Output of a DFT surrogate (not calculations).

ML-r2SCAN shifted to the HSE06 gap predicts that rhombohedral SrCuIn4O8 [R3m] has an estimated absorption onset energy minus bandgap of 0.299 eV. ML-r2SCAN shifted to the HSE06 gap gives monoclinic TlIn5Te8 [C2/m] an estimated absorption onset energy minus bandgap of 0.305 eV. ML-r2SCAN shifted to the HSE06 gap gives monoclinic Ga4O3(AlO3)2 [C2/m] an estimated absorption onset energy minus bandgap of 0.152 eV. ML-r2SCAN+rVV10 shifted to the HSE06 gap gives triclinic B11H21AlO6 [P-1] an estimated absorption onset energy minus bandgap of 0.106 eV. ML-r2SCAN+U shifted to the HSE06 gap predicts that orthorhombic Co2Mn3O8 [Imm2] has an estimated absorption onset energy minus bandgap of 0.325 eV. ML-r2SCAN shifted to the HSE06 gap with spin–orbit coupling gives cubic Bi3Ga5O12 [Ia-3d] an estimated absorption onset energy minus bandgap of 0.088 eV. ML-r2SCAN+rVV10 shifted to the HSE06 gap gives monoclinic Ge2ScBr7 [P21] an estimated absorption onset energy minus bandgap of 0.074 eV. ML-r2SCAN+rVV10 shifted to the HSE06 gap gives Cs3La2AcS6 [C2/m] an estimated absorption onset energy minus bandgap of 0.217 eV. ML-r2SCAN shifted to the HSE06 gap gives tetragonal Ca2BeN2 [I4/mmm] an estimated absorption onset energy minus bandgap of 0.842 eV. ML-r2SCAN shifted to the HSE06 gap gives tetragonal RhNbF6 [I4/mmm] an estimated absorption onset energy minus bandgap of 0.248 eV. ML-r2SCAN shifted to the HSE06 gap gives tetragonal Na2CaPaF8 [I-4] an estimated absorption onset energy minus bandgap of 0.713 eV. ML-r2SCAN+rVV10 shifted to the HSE06 gap predicts that monoclinic Ca11H15NO2 [P21] has an estimated absorption onset energy minus bandgap of 0.124 eV. ML-r2SCAN+rVV10 shifted to the HSE06 gap predicts that triclinic C18H14CuSc8 [P-1] has an estimated absorption onset energy minus bandgap of 0.195 eV. ML-r2SCAN+U+rVV10 shifted to the HSE06 gap gives monoclinic Na3Mg3U2In4Br21 [P21] an estimated absorption onset energy minus bandgap of 0.070 eV. ML-r2SCAN+rVV10 shifted to the HSE06 gap gives Li3PaS4 [P2/c] an estimated absorption onset energy minus bandgap of 0.163 eV. ML-r2SCAN shifted to the HSE06 gap predicts that triclinic rubidium niobate (RbNbO3) [P-1] has an estimated absorption onset energy minus bandgap of 0.091 eV.